Estimates, from a fitted model

At ambient conditions the ML-estimated thermal conductivity λ of Ge3MnN3NaO is 7.1 W/(m K).
Hint: Zn$_2$SnSb$_2$ has an ML-estimated total thermal conductivity of 3.34 W m⁻¹ K⁻¹.